| formula | space group | method | ΔH<sub>f</sub> [eV atom⁻¹] |
|---|---|---|---|
| Y<sub>2</sub>Zn<sub>2</sub>N<sub>3</sub> | C2/m, no. 12 | ML-r2SCAN | -1.1 |
| Ba2ZnRuO6 | C2/m | ML-r2SCAN | -2.1 |
| NbMgIn4 | F-43m | ML-LDA | 0.1 |
| MgTeO<sub>4</sub> | Pnc2, no. 30 | ML-PBEsol | -1.7 |